Estimates, from a fitted model

For each compound: ML-estimated band gap [eV]; ML-estimated Debye temperature θ_D [K]
Sn0.92Ti0.08O2 = 3.91, 560
Cs0.91Rb0.09SnI3 = 1.30, 120
tetragonal Cd0.06Hg0.94Br (No. 139) = 2.59, 110
cubic Nd2.7Ca0.3Te4 (No. 220) = 1.14, 200
Ag2HgGeTe3.4S0.6 = 0.74, 140
Ga5Fe4CuSe12 = 1.48, 230
Rb3TaS4 = 3.35, 150
Fe2PtO4 (Fd-3m) = 1.26, 420
Zr0.91Ti0.09S2.92 = 1.83, 300
BaNaScS3 = 2.94, 310
K2AgC3O3N3 = 3.99, 210
Sr7Ti3OsO15 = 1.36, 460
Cs2Sc2Ag10P4S19 = 2.34, 210
YbV1.75P0.25BiO8 = 2.84, 370
Mg0.95Be0.05Te2 = 1.60, 230
Rb6CaGa2Ni2P6 = 0.96, 220